A fitted model's guesses for known or invented materials.

TeS [P1], As on S's site
functional: ML-DD-RSH-CAM
remark: further charges may be stable
(-/0) CTL above the VBM: 0.4 eV

C₈H₈Tl₂N₈ [P2₁/c], Ge_{N} defect
functional: ML-HSE06
remark: further charges may be stable
(-/0) CTL above the VBM: 2.3 eV

Cd₂Li₃SbO₆ [Fddd], Va_{Cd} defect
functional: ML-r2SCAN with HSE06 band edges
remark: further charges may be stable
(-/0) CTL above the VBM: 0.9 eV

YNO₄ [P2₁/c], N_{Y} defect
functional: ML-DD-RSH-CAM
remark: further charges may be stable
(-/0) CTL above the VBM: 4.4 eV

K₁₂Se₂S₃O [Immm], Li_{K} defect
functional: ML-DD-RSH-CAM
remark: further charges may be stable
(-/0) CTL above the VBM: 4.0 eV

ordered MgSe₀.₇₅S₀.₂₅ [Pmn2₁], P_{S} defect
functional: ML-r2SCAN+rVV10 with HSE06 band edges
remark: further charges may be stable
(-/0) CTL above the VBM: 1.6 eV

PbZrO3 [Pm-3m], Mg on Pb's site
functional: ML-r2SCAN with HSE06 band edges
remark: further charges may be stable
(-/0) CTL above the VBM: 3.3 eV

chalcopyrite SnBeP₂, Y_{Sn} defect
functional: ML-r2SCAN with HSE06 band edges
remark: further charges may be stable
(-/0) CTL above the VBM: 0.1 eV

Pt₂Ba₅O₉ [P321], N_{O} defect
functional: ML-r2SCAN with HSE06 band edges
remark: further charges may be stable
(-/0) CTL above the VBM: 1.7 eV

zinc gallium telluride (ZnGa₂Te₄) [I-4], Mg_{Ga} defect
functional: ML-DD-RSH-CAM
remark: further charges may be stable
(-/0) CTL above the VBM: 0.0 eV

cesium tetrahydroborate (CsBH₄) [P4₂/nmc], Bᵢ defect
functional: ML-DD-RSH-CAM
remark: further charges may be stable
(-/0) CTL above the VBM: 7.6 eV

Ca₂BaSi₂O₇ [Pmn2₁], Va_{Ca} defect
functional: ML-r2SCAN with HSE06 band edges
remark: further charges may be stable
(-/0) CTL above the VBM: 1.3 eV

SnCuTb₃S₇ [P6₃], Al_{Sn} defect
functional: ML-r2SCAN with HSE06 band edges
remark: further charges may be stable; 4f levels left out
(-/0) CTL above the VBM: 0.4 eV

CdAg₂GeTe₃Se [Cm], Sb_{Ge} defect
functional: ML-r2SCAN+rVV10 with HSE06 band edges
remark: further charges may be stable
(-/0) CTL above the VBM: 0.6 eV

FeAs2 [Pnnm], C on As's site
functional: ML-r2SCAN with HSE06 band edges
remark: further charges may be stable
(-/0) CTL above the VBM: 0.9 eV

Mg₂Tl₂S₅ [P-3m1], N_{S} defect
functional: ML-r2SCAN with HSE06 band edges
remark: further charges may be stable
(-/0) CTL above the VBM: 0.8 eV

Mg₂SbN₃ [Cmc2₁], Si_{N} defect
functional: ML-r2SCAN with HSE06 band edges
remark: further charges may be stable
(-/0) CTL above the VBM: 2.2 eV

Be4Zn12Cd4Se15S5 [Cm], Se vacancy
functional: ML-HSE06
remark: further charges may be stable
(-/0) CTL above the VBM: 2.5 eV

U3PaTl12V8Se24 [C2], Si on V's site
functional: ML-r2SCAN with HSE06 band edges
remark: further charges may be stable
(-/0) CTL above the VBM: 0.9 eV

InMg₂CuSe₄ [I-42m], Va_{Cu} defect
functional: ML-DD-RSH-CAM
remark: further charges may be stable
(-/0) CTL above the VBM: 0.7 eV

Ag₂GeS₃ [Cmc2₁], Sb_{Ge} defect
functional: ML-HSE06
remark: further charges may be stable
(-/0) CTL above the VBM: 1.0 eV

Pd₂BaO₄ [P2₁/m], Ge_{O} defect
functional: ML-HSE06
remark: further charges may be stable
(-/0) CTL above the VBM: 1.5 eV

TiPd₇O₁₆ [P1], Va_{Ti} defect
functional: ML-r2SCAN with HSE06 band edges
remark: further charges may be stable
(-/0) CTL above the VBM: 1.2 eV

ordered Mg₀.₇₅Zn₀.₂₅O [P-43m], F_{O} defect
functional: ML-HSE06
remark: further charges may be stable
(-/0) CTL above the VBM: 4.6 eV

TaBaF₇ [Pa-3], O_{F} defect
functional: ML-HSE06
remark: further charges may be stable
(-/0) CTL above the VBM: 3.9 eV

ZnSnSbAs [Cc], Li on Zn's site
functional: ML-HSE06
remark: further charges may be stable
(-/0) CTL above the VBM: 0.0 eV

GeS₃H₂ [Imm2], Ge_{S} defect
functional: ML-HSE06
remark: further charges may be stable
(-/0) CTL above the VBM: 2.0 eV

aluminium arsenide (AlAs) [Pbam], Va_{Al} defect
functional: ML-r2SCAN with HSE06 band edges
remark: further charges may be stable
(-/0) CTL above the VBM: 0.7 eV

ordered Sr₀.₅Ca₀.₅Se [P4/nmm], N_{Se} defect
functional: ML-HSE06
remark: further charges may be stable
(-/0) CTL above the VBM: 1.3 eV

PtN2S2 [C2/m], B on N's site
functional: ML-HSE06
remark: further charges may be stable
(-/0) CTL above the VBM: 2.2 eV

Be2CdGeSe2S2 [C2], Be vacancy
functional: ML-r2SCAN with HSE06 band edges
remark: further charges may be stable
(-/0) CTL above the VBM: 0.3 eV

CoCa₇N₆ [Pbcn], vanadium substitutional on Co
functional: ML-r2SCAN with HSE06 band edges
remark: further charges may be stable
(-/0) CTL above the VBM: 1.8 eV